InAg₃SbTe₃ [P3̄1m] by ML-DFT-r2SCAN => formation energy -0.10 eV per atom
FrMgAsO₄ [P2₁/m] by ML-DFT-r2SCAN => electron effective mass 0.43 electron masses